Estimated by a model fitted to DFT

According to surrogate r2SCAN+rVV10, NdMg₂ (111) covered by YIr₂ (110) has a work of separation W_sep of 3.51 J/m².